# Machine-learning estimates for known or invented materials (not first-principles results)

## Sr$_{2}$Mg$_{3}$O$_{5}$ in No. 141
ML-r2SCAN results
estimated band gap volume deformation potential: -4.8 eV

## Ga$_{2}$H$_{9}$RhF$_{18}$ in No. 164
ML-r2SCAN results
estimated band gap volume deformation potential: -0.6 eV

## La$_{3}$Mn$_{4}$TlF$_{20}$ in No. 2
ML-r2SCAN+U results
estimated band gap volume deformation potential: 1.6 eV

## SbO$_{2}$F in No. 9
ML-r2SCAN results
estimated band gap volume deformation potential: -5.4 eV